a-Lu₀.₆Si₀.₄O₁.₂₄N₀.₃₁ gate dielectric on 4H-SiC by ML-r²SCAN with hybrid band edges (remark: a learned potential made the glass; this method failed a lab check) => conduction-band offset ΔEc (Lu₀.₆Si₀.₄O₁.₂₄N₀.₃₁ minus 4H-SiC) 1.07 eV
amorphous Si0.7Hf0.3O2 on GaN by ML-r²SCAN with hybrid band edges (remark: a learned potential made the glass; this method failed a lab check) => conduction-band offset ΔEc (Si₀.₇Hf₀.₃O₂ minus GaN) 3.46 eV
a-Er₀.₆B₀.₄O₁.₅ gate dielectric on GaN by ML-r²SCAN with hybrid band edges (remark: a learned potential made the glass; this method failed a lab check; 4f levels left out) => conduction-band offset ΔEc (Er₀.₆B₀.₄O₁.₅ minus GaN) 2.49 eV
a-DyInO₃ gate dielectric on GaN by ML-r²SCAN with hybrid band edges (remark: a learned potential made the glass; this method failed a lab check; 4f levels left out) => conduction-band offset ΔEc (DyInO₃ minus GaN) -0.52 eV
amorphous N0.6Ge0.4O2.3 on Ge by ML-r²SCAN with hybrid band edges (remark: a learned potential made the glass; this method failed a lab check) => conduction-band offset ΔEc (N₀.₆Ge₀.₄O₂.₃ minus Ge) 2.40 eV
a-Si₀.₉Y₀.₁O₁.₉₅ gate dielectric on Ge by ML-r²SCAN with hybrid band edges (remark: a learned potential made the glass; this method failed a lab check) => conduction-band offset ΔEc (Si₀.₉Y₀.₁O₁.₉₅ minus Ge) 4.26 eV
a-Al₀.₉Nb₀.₁O₁.₆ gate dielectric on GaN by ML-r²SCAN with hybrid band edges (remark: a learned potential made the glass; this method failed a lab check) => conduction-band offset ΔEc (Al₀.₉Nb₀.₁O₁.₆ minus GaN) 2.26 eV
a-Zr₀.₆Nd₀.₄O₁.₈ gate dielectric on Ge by ML-r²SCAN with hybrid band edges (remark: a learned potential made the glass; this method failed a lab check; 4f levels left out) => conduction-band offset ΔEc (Zr₀.₆Nd₀.₄O₁.₈ minus Ge) 2.48 eV